Learned estimates of DFT results (not calculations):

amorphous La46Cu28Hf26 oxynitride with 40% N / ML-r2SCAN (remark: a learned potential made the glass) / ε(0) 23.6
HgHfP2 [P2/m], (110) surface / ML-r2SCAN / vacuum work function 4.76 eV
ordered Si₀.₅Ge₀.₅BCF₈ [P31m] / ML-r2SCAN / electronic dielectric constant 1.92
AlCuSm(0001) [P6̄2m] / ML-r²SCAN+rVV10 / surface energy σ 1.64 J m⁻²
Rb₂Te (111)/GaAs (100) / ML-r²SCAN+rVV10 with HSE06 band edges / hole barrier from Rb₂Te into GaAs -0.86 eV
BiZnO3 [P-1] / ML-PBEsol+U (remark: without LO-TO splitting) / highest optical phonon frequency at Γ 591 cm^-1
PbCdAg₂Se₂S₂(001) [C2] / ML-BEEF-vdW, on RPBE's structures / E_ads(H) from BEEF-vdW 0.36 eV
MgGeSeO₆ [P312], neutral O-site vacancy, O-rich / ML-r2SCAN / formation energy 2.59 eV
CdSe (0001̄) contacted by Re₂P / ML-r2SCAN / interface energy E_int 1.43 J m⁻²
Na2CaSiO4 [P213], (100) surface / ML-r2SCAN / IP 4.56 eV
strontium gallium tantalate (Sr₂GaTaO₆) [I4/m], Pr replacing Sr / ML-r²SCAN with HSE06 band edges (remark: further charges may be stable; 4f levels left out) / transition level ε(+/0) measured from the VBM 4.96 eV
Al₂Dy₄CaSiS₁₂ [P1̄], at 300 K / ML-r2SCAN / lattice thermal conductivity κl in the absence of isotopic disorder 1.13 W m⁻¹ K⁻¹
KYO2 [Pbca] / ML-r2SCAN / rigidity modulus 38.3 GPa
CoCaGe₃(100) [Pm3̄n] / ML-r²SCAN+D4 / surface energy σ 0.98 J m⁻²
non-crystalline Te₃₅Se₃₂Ga₂₁Ge₁₂ / an ML model of a learned potential / mass density 4.95 g/cm3
Ru₃Nb/a-ZrO₂ interface / ML-r2SCAN (remark: a learned potential made the glass) / work of separation W_sep without relaxation 2.59 J m⁻²
SrAg₅ (112̄1)/CaTi₂O₄ (001) junction / ML-r²SCAN+rVV10 (remark: this method failed a lab check) / work of separation 1.36 J m⁻²
ZrSiSe (001)/Si (100) junction / ML-r²SCAN+rVV10 (remark: this method failed a lab check) / work of separation 0.71 J m⁻²
HfCa₆Se₈ [Fm3̄m] / ML-r2SCAN / directionally averaged lattice thermal conductivity κl at 300 K for a monoisotopic composition (Peierls–Boltzmann equation, r2SCAN) 4.3 W m⁻¹ K⁻¹
Zn₂CuSbSe₄ [I4̄2m] / ML-r²SCAN+rVV10 / directionally averaged lattice thermal conductivity κl at 300 K for a monoisotopic composition (Peierls–Boltzmann equation, r2SCAN) 3.04 W m⁻¹ K⁻¹
PtNi₂Ca₆ [P3̄m1] / ML-r2SCAN / unscreened plasma frequency 2.88 eV
silicon monoxide (SiO) [C222₁] / ML-r2SCAN / average electron effective mass 0.62 m_0
amorphous Nb88Al12 oxide / ML-r²SCAN+rVV10 (remark: a learned potential made the glass) / energy of formation ΔEf -2.87 eV atom⁻¹
PtY₂Si₃ [P6/mmm] / ML-r²SCAN+rVV10 / estimated band gap 0.00 eV
Ga₅BeMg₉Cu₄LiTe₂₀ [I4̄] / ML-G0W0 with spin-orbit coupling / estimated band gap 2.04 eV
Ir (111)/single-layer WSSe (S side down) junction / ML-r²SCAN+rVV10 / ideal work of separation (unrelaxed) 1.19 J m⁻²
a-SiO₂/(Ga,P)Ox/a-HfO₂ (Ga:P = 50:50 in the interlayer) / ML-r2SCAN (remark: a learned potential made the glass; this method failed a lab check; the HfO2 is largely crystalline) / gate threshold voltage shift -0.155 V
a-P₀.₈Sc₀.₂O₂.₃/4H-SiC gate stack / ML-r²SCAN with hybrid band edges (remark: a learned potential made the glass; this method failed a lab check) / conduction band discontinuity (P₀.₈Sc₀.₂O₂.₃ minus 4H-SiC) 4.20 eV
non-crystalline Al₂O₃-SrO-SiO₂ (30.7 mol% Al₂O₃ and 14.4 mol% SiO₂, balance SrO) / ML-r2SCAN (remark: a learned potential made the glass) / estimated Eg (with band tails) 3.86 eV
CuAg₂PTe₄ [I4̄] / ML-HSEsol / formation energy per atom -0.02 eV atom⁻¹
Ni(001) on NiGe(111) (MnP structure) / ML-r²SCAN+rVV10 (remark: this method failed a lab check) / work of separation 3.61 J m⁻²
hafnium dinitride (HfN₂) [Pa3̄], at 300 K / ML-r2SCAN / lattice thermal conductivity κl in the absence of isotopic disorder 25.9 W m⁻¹ K⁻¹